ML-r2SCAN meta-GGA predicts that amorphous S42Te58 (remark: a learned potential made the glass) has a static dielectric constant of 26.0.

ML-r2SCAN meta-GGA predicts that amorphous La0.5Sc0.5O0.913N0.391 (remark: a learned potential made the glass) has a static dielectric constant of 25.9.

ML-r2SCAN meta-GGA gives amorphous Hf62W22Ba16 oxide (remark: a learned potential made the glass) a static dielectric constant of 15.0.

ML-r2SCAN meta-GGA predicts that amorphous Sb75Ge25 oxide (remark: a learned potential made the glass) has a static dielectric constant of 13.3.

ML-r2SCAN meta-GGA predicts that amorphous Ge33B14Sn20Te33 (remark: a learned potential made the glass) has a static dielectric constant of 31.4.

ML-r2SCAN meta-GGA gives amorphous Si0.89B0.11O1.297N0.432 (remark: a learned potential made the glass) a static dielectric constant of 4.65.

ML-r2SCAN meta-GGA gives amorphous Nb72Ge28 oxide (remark: a learned potential made the glass) a static dielectric constant of 16.0.

ML-r2SCAN meta-GGA gives amorphous Ni59La30Ti11 oxide (remark: a learned potential made the glass) a static dielectric constant of 18.7.